Surrogate-model predictions

bulk 2H-tungsten disulphide, Li_i diffusion, singly positive | ML-HSE06 | migration barrier: 0.51 eV
θ-aluminum oxide, Co_i diffusion, singly positive | estimated r2SCAN | migration barrier: 0.28 eV
tetragonal zirconium dioxide, Mn_i diffusion, net charge 0 | ML-predicted r2SCAN | migration barrier: 1.61 eV
wurtzite beryllia, Nb_i diffusion, net charge +5 | ML-estimated r2SCAN | migration barrier: 3.05 eV
fluorite-type nickel disilicide, Te–vacancy pair moving on the Si sublattice | ML-r2SCAN | migration barrier: 1.84 eV
rhombohedral yttrium oxyfluoride, Re–vacancy pair moving on the Y sublattice, singly positive | ML-estimated r2SCAN | migration barrier: 3.59 eV
ZnO in P63mc, In migration by the interstitial mechanism, wurtzite, charge +3 | ML-predicted r2SCAN | migration barrier: 1.12 eV
zinc-blende cadmium telluride, O–vacancy pair moving on the Te sublattice, net charge 0 | estimated r2SCAN | migration barrier: 1.71 eV
rhombohedral lithium tantalate, N_i diffusion, singly positive | ML-estimated HSE06 | migration barrier: 1.45 eV
orthorhombic yttrium trifluoride, Cu_i diffusion, singly positive | ML-predicted HSE06 | migration barrier: 1.07 eV
TiO2 in I41/amd, Ta migration by the vacancy mechanism, anatase, on Ti's site, paired with a vacancy of Ti, charge -3 | estimated HSE06 | migration barrier: 2.87 eV
zinc-blende ZnTe, H_i diffusion, singly positive | ML-predicted r2SCAN | migration barrier: 0.48 eV